Calculated results with some random noise added

monoclinic hafnium oxide (space group P21/c), F_O-H_i complex by approximate HSE -> E_bind (> 0 is attractive) for (F_O–H_i)⁺² from F_O⁺¹ + H_i⁺¹ -0.32 eV